AlGaAs2 (001) with an AuGa overlayer by ML-r2SCAN with HSE06 band edges (remark: this method failed a lab check) -> n-type Schottky barrier 1.1 eV
GaN (10-10) with a Ni2Ge overlayer by ML-r2SCAN with HSE06 band edges (remark: this method failed a lab check) -> n-type Schottky barrier 1.1 eV
Cd2SeTe (110) with an YPd3 overlayer by ML-r2SCAN with HSE06 band edges (remark: this method failed a lab check) -> n-type Schottky barrier -0.2 eV
ZnO (10-10) with an AuZn overlayer by ML-r2SCAN with HSE06 band edges (remark: this method failed a lab check) -> n-type Schottky barrier 0.1 eV
AlP (001) with a Sc5Pb3 overlayer by ML-r2SCAN with HSE06 band edges (remark: this method failed a lab check) -> n-type Schottky barrier 0.3 eV
V2B3 on Ga2AsSb(001) by ML-r2SCAN with HSE06 band edges (remark: this method failed a lab check) -> n-type Schottky barrier 0.1 eV
Ca5Ag3 on 3C-SiC(001) by ML-r2SCAN with HSE06 band edges (remark: this method failed a lab check) -> n-type Schottky barrier 0.5 eV
Ga2AsP (001) with a ScNiGa2 overlayer by ML-r2SCAN with HSE06 band edges (remark: this method failed a lab check) -> n-type Schottky barrier 0.8 eV
VRh on InP(001) by ML-r2SCAN with HSE06 band edges (remark: this method failed a lab check) -> n-type Schottky barrier 0.4 eV
AlGaSb2 (110) with a Pt5Ga3 overlayer by ML-r2SCAN with HSE06 band edges (remark: this method failed a lab check) -> n-type Schottky barrier 0.5 eV
GaN (000-1) with a NbNi3 overlayer by ML-r2SCAN with HSE06 band edges (remark: this method failed a lab check) -> n-type Schottky barrier 1.0 eV
SiGe (110) with a Zr3Si2 overlayer by ML-r2SCAN with HSE06 band edges (remark: this method failed a lab check) -> n-type Schottky barrier 0.5 eV
AlN (0001) with a HfRh3 overlayer by ML-r2SCAN with HSE06 band edges (remark: this method failed a lab check) -> n-type Schottky barrier 3.1 eV
GaSb (110) with a HfRh overlayer by ML-r2SCAN with HSE06 band edges (remark: this method failed a lab check) -> n-type Schottky barrier 0.3 eV
TaRu on 4H-SiC(0001) by ML-r2SCAN with HSE06 band edges (remark: this method failed a lab check) -> n-type Schottky barrier 1.2 eV
Si (001) with a V3Ir overlayer by ML-r2SCAN with HSE06 band edges (remark: this method failed a lab check) -> n-type Schottky barrier 0.6 eV